Formula, Space group, System, Theory, Remark, Result
β-Al1.25In0.75O3/β-Al0.5Ga1.5O3 on β-Al0.25Ga1.75O3(010), -, -, an ML model of a dielectric-dependent hybrid+SOC, this method failed a lab check, band offset CBM(β-Al₀.₅Ga₁.₅O₃) − CBM(β-Al₁.₂₅In₀.₇₅O₃) 0.18 eV
1L-GeS in contact with Pt(100), -, -, ML-r²SCAN+rVV10, -, unrelaxed separation energy per unit area 3.13 J/m²
Ni₈As₄SeS, I-4, -, ML-HSE, -, predicted Eg 0.00 eV
PbYCuS₃ (lead yttrium copper sulfide), Pnma, -, ML-r²SCAN and r²SCAN+rVV10, -, static εr 34.7
K₃SbO₄, P2/c, for T = 300 K, ML-r²SCAN, -, lattice thermal conductivity without isotope scattering 1.60 W/(m·K)
NbVMo₃Ir₁₅Pt₁₅, P4mm, -, ML-r²SCAN, -, bulk modulus B0 316 GPa
CsNa(NO3)2, C2/c, -, "ML-HSE06, on the structure from r²SCAN", -, high-frequency dielectric constant (HSE06) 2.17
Y2ZrGaN, P4/mmm, -, ML-r²SCAN, -, plasma frequency 3.68 eV
melt-quenched amorphous As₂₆Se₁₈Te₅₆, -, -, ML-r²SCAN+D3, a learned potential made the glass, formation energy 0.09 eV atom⁻¹
Sc2TaCoSi2C, Cm, -, ML-r²SCAN, -, elastic shear modulus 93 GPa
Y₂O₃ (yttrium(III) oxide), P-3m1, "V_Y migration, ion charge: 3, path: the easiest", ML-r²SCAN on a learned potential's paths, -, migration barrier Em 2.43 eV
Na6Ge2Se7, R-3, "neutral Se vacancy, Se-rich", ML-r²SCAN+rVV10, -, energy of formation 1.50 eV